Within ML-r2SCAN+U+rVV10, NaLi3Ni2H2F6 [C2/c] is found to have an electron band mass of 14.3 m₀.
SrCa3Mn4O12 [Pm] was studied in ML-r2SCAN+U, where its electron band mass equals 0.58 m₀.
Within ML-r2SCAN+U, Pb2CrF8 [P-1] is found to have an electron band mass of 11.8 m₀.
K2CaV4O12 [P4/nbm] was studied in ML-DFT (r2SCAN), where its electron band mass equals 8.4 m₀.
Within ML-DFT (r2SCAN), CsSmMnSe3 (cesium samarium manganese selenide) [Cmcm] is found to have an electron band mass of 2.28 m₀.
Within ML-DFT (r2SCAN), LiSmSe2 (lithium samarium selenide) [R-3m] is found to have an electron band mass of 0.46 m₀.
Li2CdGeO4 [I-42m] was studied in ML-DFT (r2SCAN), where its electron band mass equals 0.37 m₀.
In4GeS4 [Pa-3] was studied in ML-DFT (r2SCAN), where its electron band mass equals 0.172 m₀.
Within ML-DFT (r2SCAN), LiCaAl7O12 (lithium calcium aluminum oxide) [P21/c] is found to have an electron band mass of 0.47 m₀.
K4CdSbP [R3m] was studied in ML-DFT (r2SCAN), where its electron band mass equals 0.28 m₀.
ScSbO4 [P21212] was studied in ML-r2SCAN+rVV10, where its electron band mass equals 0.47 m₀.
Within ML-r2SCAN+rVV10, PdGaF7 (palladium gallium fluoride) [C2/c] is found to have an electron band mass of 4.0 m₀.
Within ML-r2SCAN+rVV10, Tl2CoSnSe4 (thallium cobalt tin selenide) [I-42m] is found to have an electron band mass of 0.66 m₀.
Fe2Ge2O7 [Fd-3m] was studied in ML-r2SCAN+U, where its electron band mass equals 9.7 m₀.
Within ML-DFT (r2SCAN), CaAs [P-62m] is found to have an electron band mass of 0.219 m₀.
Within ML-HSE06 with spin-orbit coupling where it matters, over all directions, Zn3Bi2Se6 (zinc bismuth selenide) [R3] is found to have an electron band mass of 0.51 m₀.
Within ML-r2SCAN+U+rVV10, Rb2NiBr5 [I4mm] is found to have an electron band mass of 1.93 m₀.
Mg3Ca3Cr2N8 (magnesium calcium chromium nitride) [P212121] was studied in ML-DFT (r2SCAN), where its electron band mass equals 3.9 m₀.
Within ML-HSE06 with spin-orbit coupling where it matters, over all directions, Ba3Ge7PbO19 [P63/mmc] is found to have an electron band mass of 0.42 m₀.
Na3AgMo2O8 (sodium silver molybdenum oxide) [R-3m] was studied in ML-DFT (r2SCAN), where its electron band mass equals 4.9 m₀.
Within ML-r2SCAN+rVV10, CaLaPTe [R3m] is found to have an electron band mass of 0.39 m₀.
Ba5Hf2N6 [C2/c] was studied in ML-DFT (r2SCAN), where its electron band mass equals 0.70 m₀.
Within ML-r2SCAN+U, CrCo2Cu2SnF10 [P-1] is found to have an electron band mass of 2.19 m₀.
Within ML-r2SCAN+rVV10, (NH4)2RuBr6 [Fm-3m] is found to have an electron band mass of 1.29 m₀.
Within ML-DFT (r2SCAN), Ca2Ti15PtS2O39 [P1] is found to have an electron band mass of 10.0 m₀.
Er4Al3Ga3N10 (erbium aluminum gallium nitride) [Cmme] was studied in ML-r2SCAN, without spin-orbit coupling, over all directions, where its electron band mass equals 0.54 m₀.
Within ML-r2SCAN+rVV10, Ag15Nb2Ta3S20 (silver niobium tantalum sulfide) [P-42m] is found to have an electron band mass of 1.77 m₀.
Within ML-r2SCAN+rVV10, Nb3Mo18Tc4S47 [P3] is found to have an electron band mass of 5.1 m₀.
Within ML-HSE06 with spin-orbit coupling where it matters, over all directions, ZnSeO4 [Cmcm] is found to have an electron band mass of 0.39 m₀.
Li2ZrO3 (lithium zirconium oxide) [C2/c] was studied in ML-DFT (r2SCAN), where its electron band mass equals 0.92 m₀.
Li2Sr2O3 (lithium strontium oxide) [I4/mmm] was studied in ML-DFT (r2SCAN), where its electron band mass equals 0.56 m₀.
Within ML-DFT (r2SCAN), LiBaPO4 [P61] is found to have an electron band mass of 0.58 m₀.